Estimates for ideal, clean interfaces

At the ML-estimated r²SCAN+rVV10 level, a Cu(001)/α-silicon nitride-type Si3N4(0001) stack (remark: this method failed its lab check) shows a work of separation of 1.93 J m-2.

At the ML-estimated r²SCAN+rVV10 level, I4/mmm In(110) on I4/m Nb5Te4(110) shows a work of separation of 0.7 J m-2.

At the ML-estimated r²SCAN+rVV10 level, cubic InP(110) on top of half-Heusler LiZnN(110) shows a work of separation of 0.98 J m-2.

According to ML-estimated r²SCAN+rVV10, hexagonal Ti3Se4(10-10) on top of fcc Au(110) has a work of separation of 1.58 J m-2.

At the ML-estimated r²SCAN+rVV10 level, tetragonal Li2CN2(101) on top of tetragonal ScVO4(110) shows a work of separation of 0.55 J m-2.

At the ML-estimated r²SCAN+rVV10 level, a Ca(001)/Na2O(111) stack (remark: this method failed a lab check: a work of adhesion's change between two substrates) shows a work of separation of 0.42 J m-2.

At the ML-estimated r²SCAN+rVV10 level, cubic PdCu3(110) on top of hexagonal LiPd(0001) shows a work of separation of 2.77 J m-2.

According to ML-estimated r²SCAN+rVV10, a Pb(111)/PtCoO2(11−20) stack (remark: this method has passed no lab check, and failed one on pairs that react) has a work of separation of 1.66 J m-2.

According to ML-estimated r²SCAN+rVV10, P63/mmc InGaO3(11-20) on F-43m AlAs(110) has a work of separation of 1.66 J m-2.

At the ML-estimated r²SCAN+rVV10 level, Fm-3m Au(111) on Pm-3n Mo3Si(100) shows a work of separation of 3.04 J m-2.

At the ML-estimated r²SCAN+rVV10 level, orthorhombic V3B4(001) on top of rhombohedral BaSnF6(11-20) (remark: this method failed a lab check: work of separation) shows a work of separation of 1.74 J m-2.

At the ML-estimated r²SCAN+rVV10 level, cubic YPd3(111) on top of cubic ScPd3(111) shows a work of separation of 3.75 J m-2.

At the ML-estimated r²SCAN+rVV10 level, trigonal Ti3O(0001) on top of trigonal MgBe2N2(0001) (remark: this method failed a lab check: work of separation) shows a work of separation of 2.89 J m-2.

According to ML-estimated r²SCAN+rVV10, a Cu(001)/YB2(10−11) stack (remark: this method has passed no lab check, and failed one on pairs that react) has a work of separation of 2.89 J m-2.

At the ML-estimated r²SCAN+rVV10 level, cubic LaMg(111) on top of cubic ZrO2(110) (remark: this method failed a lab check: work of separation) shows a work of separation of 1.81 J m-2.

At the ML-estimated r²SCAN+rVV10 level, hexagonal Ru(10-10) on top of rutile IrO2(101) shows a work of separation of 4.21 J m-2.

According to ML-estimated r²SCAN+rVV10, cubic KMgF3(110) on top of orthorhombic BaCeO3(001) has a work of separation of 0.89 J m-2.

According to ML-estimated r²SCAN+rVV10, trigonal Ta2C(01-11) on top of hexagonal Ru(0001) has a work of separation of 4.75 J m-2.

According to ML-estimated r²SCAN+rVV10, antifluorite Ir2P(100) on top of cubic NbO(100) has a work of separation of 5.63 J m-2.

According to ML-estimated r²SCAN+rVV10, Pmmn Cu3Sn(100) on P21/c MoO2(10-1) has a work of separation of 1.14 J m-2.

At the ML-estimated r²SCAN+rVV10 level, B27-TiB(001) on top of stannite Cu2CdGeTe4(110) (remark: this method failed a lab check: work of separation) shows a work of separation of 2.74 J m-2.

According to ML-estimated r²SCAN+rVV10, fcc Ag(100) on top of hexagonal V2AlC(0001) has a work of separation of 3.17 J m-2.

At the ML-estimated r²SCAN+rVV10 level, fcc Pd(111) on top of orthorhombic KAuO2(001) (remark: this method failed a lab check: work of separation) shows a work of separation of 0.46 J m-2.

At the ML-estimated r²SCAN+rVV10 level, Cmcm HfTe5(010) on F-43m AlP(111)B (remark: this method failed a lab check: work of separation) shows a work of separation of 0.24 J m-2.